# Approximate values from a learned model for possibly hypothetical materials (not simulated directly)

formula	method	remark	band offset CBM(second layer) − CBM(first layer) [eV]
PbSnO3/SrZrO3 on SrTiO3(001)	an ML model of a dielectric-dependent hybrid + spin-orbit coupling	this method failed a lab check	1.76
BiAl0.75Sc0.25O3/Sr0.5Ca0.5Sn0.25Ti0.75O3 on YAl0.25Lu0.75O3(001)	an ML model of a dielectric-dependent hybrid + spin-orbit coupling	this method failed a lab check	0.04
PbSnO3/KTa0.75Nb0.25O3 interface on a (001) LSAT substrate	an ML model of a dielectric-dependent hybrid + spin-orbit coupling	this method failed a lab check	-0.42
β-(Al0.625Ga0.375)2O3/β-(Al0.75In0.25)2O3 interface on a (−201) β-AlGaO3 substrate	an ML model of a dielectric-dependent hybrid + spin-orbit coupling	this method failed a lab check	-0.17
β-Ga2O3/β-Al0.5In0.5GaO3 interface on a (001) β-AlGaO3 substrate	an ML model of a dielectric-dependent hybrid + spin-orbit coupling	this method failed a lab check	-0.13
LaAl0.5Y0.5O3/LaSc0.75Lu0.25O3 interface on a (001) LaIn0.5Lu0.5O3 substrate	an ML model of a dielectric-dependent hybrid + spin-orbit coupling	this method failed a lab check	-0.36
β-Al0.5In0.25Ga1.25O3/β-(Al0.25Ga0.75)2O3 interface on a (001) β-Al0.25Ga1.75O3 substrate	an ML model of a dielectric-dependent hybrid + spin-orbit coupling	this method failed a lab check	0.21
LaScO3/KTaO3 interface on a (001) SrZrO3 substrate	an ML model of a dielectric-dependent hybrid + spin-orbit coupling	this method failed a lab check	-2.42